Estimates, from a fitted model

Columns: ML-estimated band gap [electron-volts]; ML-estimated formation enthalpy [eV per atom]; ML-estimated average atomic volume [Å³]; ML-estimated incompressibility [GPa]; ML-estimated elastic modulus E [GPa]
RbCaCI2Br2 is 3.45 -1.26 36 12.1 15.1
zinc tungsten molybdenum oxide ZnW0.44Mo0.56O4 is 3.47 -2.01 12.8 99 97
RbPrS1.5O0.5 (space group R-3m, #166) is 3.45 -2.30 27 48.0 69
cesium hafnium silver telluride CsHfAgTe3 is 0.71 -0.90 33 24.9 34.5
Ce0.66Sb1.34Te3 is 0.35 -0.63 32 37.2 49.7
aluminum indium nitride Al0.78In0.22N is 4.13 -1.26 11.4 183 264
YTiS0.3O2.7 is 1.08 -3.45 12.5 152 181
gadolinium scandium gallium bromide Gd0.95Sc0.05GaBr is 0.80 -1.40 26 40.5 60
Si3PO4F3 is 6.67 -2.88 16.2 11.0 25.1
Zn2(BO3)(OH)·H2O is 4.55 -1.70 9.7 60 66
Ba3O2Se0.9S0.1 (space group P-3m1, #164) is 3.19 -2.73 26 54 68
Ca0.3Sr0.7N2O6 is 4.75 -1.14 12.8 35.0 34.3
Mo1.007Se0.4S1.6 is 1.84 -0.96 18.1 54 94
K7Zn3Bi3Se11 is 1.63 -0.94 30 21.7 28.9
gadolinium potassium mercury selenide GdKHgSe3 is 2.38 -1.37 29 31.2 40.5
K2La2Sb2Se9 is 1.48 -1.17 29 26.0 35.0
potassium aluminum vanadium oxide K4AlVO6 is 3.54 -2.49 16.4 45.2 53
SiW2O6 is 1.18 -2.35 10.7 202 249
Na2Re2Te3S5 is 1.24 -0.53 25 24.2 27.4
sodium samarium selenide NaSmSe2 is 2.85 -1.91 26 39.1 60
manganese mercury telluride MnHgTe2 is 0.82 -0.33 31 36.1 36.6
rubidium gallium titanium selenide Rb2Ga2TiSe6 is 1.52 -1.15 29 20.5 33.3
potassium barium fluoride KBa2F7 is 2.70 -3.28 17.1 37.9 39.2
NdISe (space group P4/nmm, #129) is 2.53 -1.96 34 30.4 38.7
K2SI6 (space group P21/c, #14) is 1.56 -0.64 39 13.7 15.8
neodymium aluminum bismuth oxide Nd2AlBiO6 is 3.24 -3.01 13.1 140 170
Ag0.92Li0.08HgPS3 is 2.35 -0.32 22 35.4 38.1
Al2CuB2O7 is 3.44 -2.74 9.4 157 228
AgAs0.12CdP0.88S3 is 2.54 -0.45 22 43.7 44.2
NaGd(Te2S5)2 is 1.51 -0.50 26 24.3 30.6
Ti0.45Si0.55O2 is 4.09 -3.17 12.1 102 165
Zn3Nd4Te6Al6Se12 is 2.08 -1.25 27 38.6 53